According to ML-r2SCAN+U, Fe₅(GeO₄)₄ in P1̄ has a largest spin moment within a sphere of 3.98 μB.
According to ML-r2SCAN with spin–orbit coupling, C6H7CdBr2NO in P-1 has a conduction spin splitting coefficient α of 0.0000 eV Å.
At the ML-r2SCAN level, AcPt₂As₂ in P2₁/c shows a resistivity times mean free path along best axis of 22.6 ×10⁻¹⁶ Ω m².
At the ML-r2SCAN shifted to the HSE06 gap level, BaYTaCdS₆ in R3̄m shows a direct absorption at 589 nm of 5.3 per μm.